Properties predicted by machine learning for possibly hypothetical materials (not first-principles results)

ML-r2SCAN+rVV10 gives a neutral osmium-site vacancy (VOs) in ordered OsAs₁.₅P₀.₅ [Pm] (Os-rich) an energy of formation of 3.24 eV.
ML-r²SCAN predicts that a neutral iridium-site vacancy (VIr) in Ti₃Ru₂Ir [P4/mmm] (Ir-rich) has an energy of formation of 1.98 eV.
ML-r²SCAN predicts that a neutral Sn vacancy in Cu2SnSiS4 [P3121] (Sn-rich) has an energy of formation of 1.50 eV.
ML-r²SCAN gives a neutral silicon-site vacancy (VSi) in langasite-type Ca₃Ga₃NbSi₂O₁₄ (Si-rich) an energy of formation of 12.27 eV.